# ML estimates for possibly hypothetical materials (not simulated directly)

When Al0.58Ta0.3Hf0.12O1.86 glass is calculated with ML-r²SCAN+rVV10 (remark: a learned potential made the glass), the energy of formation ΔE_f is -3.21 eV per atom.

We ran ML-r²SCAN+rVV10 on amorphous Ta79Ni21 oxide (remark: a learned potential made the glass) and found that its energy of formation ΔE_f is -2.88 eV per atom.

We ran ML-r²SCAN+rVV10 on Ta0.69Al0.21Si0.1O2.24 glass (remark: a learned potential made the glass) and found that its energy of formation ΔE_f is -3.04 eV per atom.

We ran ML-r²SCAN+rVV10 on AlPOxNy glass (Al:P = 78:22, O:N = 80:20) (remark: a learned potential made the glass) and found that its energy of formation ΔE_f is -2.65 eV per atom.

We ran ML-r²SCAN+rVV10 on Si-N-C-H glass (15 at.% N, 14 at.% C and 7 at.% H, balance Si, ρ = 2.488 g/cm³) (remark: a learned potential made the glass) and found that its energy of formation ΔE_f is -0.07 eV per atom.

When Ta0.7La0.19Sc0.11O2.2 glass is calculated with ML-r²SCAN+rVV10 (remark: a learned potential made the glass), the energy of formation ΔE_f is -3.27 eV per atom.

When Zr0.13C0.67O0.08H0.12 glass (ρ = 3.189 g/cm³) is calculated with ML-r²SCAN+rVV10 (remark: a learned potential made the glass), the energy of formation ΔE_f is 0.15 eV per atom.

We ran ML-r²SCAN+rVV10 on Si0.57B0.43O1.785 glass (remark: a learned potential made the glass) and found that its energy of formation ΔE_f is -2.80 eV per atom.

When Ta0.51Zn0.28Ba0.21O1.765 glass is calculated with ML-r²SCAN+rVV10 (remark: a learned potential made the glass), the energy of formation ΔE_f is -2.85 eV per atom.

We ran ML-r²SCAN+rVV10 on CaTaAlOxNy glass (Ca:Ta:Al = 47:45:8, O:N = 94:6) (remark: a learned potential made the glass) and found that its energy of formation ΔE_f is -3.12 eV per atom.

We ran ML-r²SCAN+rVV10 on In0.11Ge0.38Sb0.09Te0.42 glass (remark: a learned potential made the glass) and found that its energy of formation ΔE_f is 0.00 eV per atom.

We ran ML-r²SCAN+rVV10 on amorphous Hf57Nb29Sc14 oxide (remark: a learned potential made the glass) and found that its energy of formation ΔE_f is -3.47 eV per atom.

When SiZrOxNy glass (Si:Zr = 75:25, O:N = 52:48) is calculated with ML-r²SCAN+rVV10 (remark: a learned potential made the glass), the energy of formation ΔE_f is -2.13 eV per atom.

We ran ML-r²SCAN+rVV10 on Ge–P–Te glass (40 at.% Ge, 30 at.% P and 30 at.% Te) (remark: a learned potential made the glass) and found that its energy of formation ΔE_f is 0.12 eV per atom.

When amorphous Si35In31As19Ga15 oxide is calculated with ML-r²SCAN+rVV10 (remark: a learned potential made the glass), the energy of formation ΔE_f is -2.21 eV per atom.

We ran ML-r2SCAN on amorphous Mo65Hf13P11Co11 (remark: a learned potential made the glass) and found that its energy of formation ΔE_f is 0.00 eV per atom.

When Zr0.13Se0.38S0.49 glass is calculated with ML-r²SCAN+rVV10 (remark: a learned potential made the glass), the energy of formation ΔE_f is -0.30 eV per atom.

When Hf0.54Si0.35Al0.11O1.945 glass is calculated with ML-r²SCAN+rVV10 (remark: a learned potential made the glass), the energy of formation ΔE_f is -3.37 eV per atom.

We ran ML-r²SCAN+rVV10 on Y0.74Si0.26O1.63 glass (remark: a learned potential made the glass) and found that its energy of formation ΔE_f is -3.65 eV per atom.

We ran ML-r²SCAN+rVV10 on amorphous Ge52Sn13Te16S19 (remark: a learned potential made the glass) and found that its energy of formation ΔE_f is -0.03 eV per atom.

We ran ML-r²SCAN+rVV10 on amorphous Si73Fe17Zr10 oxide (remark: a learned potential made the glass) and found that its energy of formation ΔE_f is -2.92 eV per atom.

When Bi0.6Ta0.4O1.9 glass is calculated with ML-r²SCAN+rVV10 (remark: a learned potential made the glass), the energy of formation ΔE_f is -2.18 eV per atom.

We ran ML-r²SCAN+rVV10 on As0.52Sb0.1Te0.38 glass (remark: a learned potential made the glass) and found that its energy of formation ΔE_f is 0.11 eV per atom.

We ran ML-r2SCAN on non-crystalline Mo0.73Al0.08B0.19 (remark: a learned potential made the glass) and found that its energy of formation ΔE_f is 0.08 eV per atom.

We ran ML-r²SCAN+rVV10 on Al0.71K0.19Si0.1O1.36 glass (remark: a learned potential made the glass) and found that its energy of formation ΔE_f is -3.07 eV per atom.

When amorphous Ti68B32 is calculated with ML-r2SCAN (remark: a learned potential made the glass), the energy of formation ΔE_f is -0.30 eV per atom.

When Zr0.17Te0.23Se0.42S0.18 glass is calculated with ML-r²SCAN+rVV10 (remark: a learned potential made the glass), the energy of formation ΔE_f is -0.50 eV per atom.

When amorphous Fe90Si4B6 is calculated with ML-r2SCAN (remark: a learned potential made the glass), the energy of formation ΔE_f is 0.07 eV per atom.

When As0.51S0.49 glass is calculated with ML-r²SCAN+rVV10 (remark: a learned potential made the glass), the energy of formation ΔE_f is -0.02 eV per atom.

We ran ML-r²SCAN+rVV10 on amorphous Sb28Ge7Te65 (remark: a learned potential made the glass) and found that its energy of formation ΔE_f is 0.02 eV per atom.

When Hf0.54Ge0.46O2 glass is calculated with ML-r²SCAN+rVV10 (remark: a learned potential made the glass), the energy of formation ΔE_f is -2.78 eV per atom.

We ran ML-r²SCAN+rVV10 on amorphous Hf87B13 oxynitride with 36% N (remark: a learned potential made the glass) and found that its energy of formation ΔE_f is -2.85 eV per atom.